Estimates, from a fitted model

# ML-estimated volume per atom [Å³]; ML-estimated formation enthalpy [eV/at.]
PuAl₂Pd₆Os₂: 15.62, -0.49
U₄Ga₂₀Cu₁₁: 16.01, -0.28
Pu3Pd20P6: 15.48, -0.69
U₅Si₂₄W₁₀: 15.33, -0.38
Rb₂U₃Ti₂O₁₄: 16.05, -3.16
Li₅NpO₆ [C2/m, #12]: 9.87, -2.52
ThGa₃: 20.8, -0.54
Cs3UP5C5S5O2 [Pnma]: 26.6, -0.62
Na₂ThN₂: 16.34, -0.96
RhTeU: 23.0, -0.89
Pr₂U₂Se₉: 24.8, -1.58
Li₂U₂Mo₂O₁₃: 15.08, -2.60
CsNpLiSe₃ [Cmcm, #63]: 29.6, -1.60
Rb₂ThV₂O₈: 17.31, -2.85
Ca8U3Hg3S18 [P-6]: 23.9, -1.74
Pu₃Ge₇Ir₂: 19.04, -0.66